- ZrGa on top of 3C-SiC(110): ML-r2SCAN with HSE06 band edges (remark: this method failed a lab check) electron injection barrier 0.6 eV
- CaPb3 on top of SiGe(110): ML-r2SCAN with HSE06 band edges (remark: this method failed a lab check) electron injection barrier 0.8 eV
- Ta2B on top of AlN(000-1): ML-r2SCAN with HSE06 band edges (remark: this method failed a lab check) electron injection barrier 1.9 eV
- Mg5Ga2 on 4H-SiC(0001): ML-r2SCAN with HSE06 band edges (remark: this method failed a lab check) electron injection barrier 1.1 eV